Compound & Symmetry & System & Method & Remark & Result \\
\hline
Mg3TiO3N & P4/mmm & (001) surface & ML-PBEsol & - & surface energy 1.05 J/m2 \\
CaRu(BO3)2 & R-3 & - & ML-r2SCAN & - & shear modulus 58 GPa \\
a-Lu0.7Sn0.3O1.65 gate dielectric on 4H-SiC & - & - & ML-r²SCAN with hybrid band edges & a learned potential made the glass; this method failed a lab check & electron barrier -0.72 eV \\
Sc2AsP(01-15) & R-3m, No. 166 & - & ML-r2SCAN & - & surface energy 1.04 J/m2 \\
Si(100)/MgIn2S4(100) heterointerface & - & - & ML-r²SCAN+rVV10 with HSE06 band edges & - & valence offset (film less substrate) 1.79 eV \\
amorphous As35Sb33Te32 & - & - & ML-r²SCAN with HSE06's shift & a learned potential made the glass; this method failed a lab check & estimated Tauc gap 0.46 eV \\
V9Fe2BiO24 & I4/mmm & (301) surface, from the bulk band edges & ML-HSE06 & - & ionization energy 6.59 eV \\
CaZrN2 & R-3m & - & ML-PBEsol & - & bulk modulus 175 GPa \\